Surrogate-model predictions for materials that may not exist:

[ML-r²SCAN] Mo82Ta18 metallic glass (remark: a learned potential made the glass): density = 11.2 g/cm³
[ML-r²SCAN] W84Mn6B10 metallic glass (remark: a learned potential made the glass): density = 16.6 g/cm³
[ML-r²SCAN] a-W65Zn18N17 (remark: a learned potential made the glass): density = 15.5 g/cm³
[ML-r2SCAN+rVV10] a-(Ta2O5)0.619(La2O3)0.286(HfO2)0.095 (remark: a learned potential made the glass): density = 7.5 g/cm³
[ML-r2SCAN+rVV10] amorphous In11Ta45Se44 (remark: a learned potential made the glass): density = 9.7 g/cm³
[ML-r²SCAN] Fe44Co35Zr4B17 metallic glass (remark: a learned potential made the glass): density = 7.8 g/cm³
[ML-r2SCAN+rVV10] a-Si17Sb27Se56 (remark: a learned potential made the glass): density = 4.4 g/cm³
[ML-r2SCAN+rVV10] a-Ti0.64Hf0.23La0.13O1.935 (remark: a learned potential made the glass): density = 5.6 g/cm³
[ML-r2SCAN+rVV10] a-(SiO2)0.54(HfO2)0.31(Y2O3)0.103(Al2O3)0.046 (remark: a learned potential made the glass): density = 4.8 g/cm³
[ML-r2SCAN+rVV10] a-(SiO2)0.65(ZrO2)0.23(TiO2)0.12 (remark: a learned potential made the glass): density = 3.0 g/cm³
[ML-r2SCAN+rVV10] amorphous La59Al17Hf14Sc10 oxide (remark: a learned potential made the glass): density = 6.1 g/cm³
[ML-r2SCAN+rVV10] a-In12Sn9Te32Se47 (remark: a learned potential made the glass): density = 5.4 g/cm³